Estimates, from a fitted model

Columns: ML-estimated atomic volume [Å³]; ML-estimated enthalpy of formation ΔH_f [eV/atom]
AuC5S4Br4 (#12) | 23.1 0.13
In2Ca3H2O5 | 13.85 -2.13
Br12K6Pb4S | 33.7 -1.39
Se5MnPbBi2 | 27.0 -0.45
Ni2La3Tb2 | 27.7 -0.26
Li2Zr2TiCdO8 | 11.38 -2.98
SrGd2MgO5 | 13.55 -3.49
YbAs2Ru2 | 17.05 -0.75
MgRbH2Se2ClO6 | 15.15 -1.50
TlZr2S6 | 23.7 -1.31
V2SrLi2S7 | 21.4 -1.25
TaH4Li3N2Cl6 | 16.59 -1.32
CoLi3C6N6 | 14.52 -0.14
Nd2Si2S2O5 | 16.05 -3.09
Gd2O11Ti4 (#15) | 11.77 -3.49
NbTe3 (#11) | 26.6 -0.44
LiH3Ge3O3ClN3 | 12.64 -1.09
PdNb3 | 17.10 -0.18
Au2Pd2SnMn | 16.77 -0.36
Sr3Bi2 | 38.3 -0.99
BaSCl4 | 28.8 -1.62
Mn2TmC2 (#127) | 11.84 -0.37
V9GdTeAs4 | 15.83 -0.60
FeH3SF4 | 11.44 -1.63